Predictions of a model fitted to DFT for known or invented materials (not simulated directly)

Calculations on tin(II) bromide iodide (Pnma) with ML-DFT-HSE06 yield a real part of the refractive index of 2.50.